Approximate values: calculated results with some random noise added.

In this work, the complex binding energy (> 0 is attractive) for Ca_Al[−] + Zr_Al[0] -> (Ca_Al–Zr_Al)[−] for Ca on Al's site next to Zr on Al's site in wurtzite AlN (P63mc) at the approximate r2SCAN level is 0.5 eV.
Entry for Sc on Hf's site next to Sr on Hf's site in HfO2 (Pca21): approximate HSE06 complex binding energy (> 0 is attractive) for Sc_Hf[−] + Sr_Hf[0] -> (Sc_Hf–Sr_Hf)[−] = about 0.97 eV.
The complex binding energy (> 0 is attractive) for Fermi level at the host's own trapped hole's level that approximate HSE06 assigns to S on O's site next to interstitial Cu in monoclinic HfO2 (P21/c) (remark: the host may rearrange around S_O–Cu_i(+8); S_O–Cu_i(+8) may not be converged; S_O(+8) may not be converged; a level of S_O–Cu_i may be missing) is about -2.86 eV.
The approximate HSE06 prediction for the complex binding energy (> 0 is attractive) for EF at midgap of a Mg–N defect pair (Mg_Sc–N_O) in bixbyite scandium sesquioxide is about -0.11 eV.
Going by approximate HSE06, the complex binding energy (> 0 is attractive) for Ga_Sn[0] + Ga_Sn[0] -> (Ga_Sn–Ga_Sn)[0] for Ga on Sn's site next to Ga on Sn's site in alpha-SnO (P4/nmm) should be about 0.28 eV.
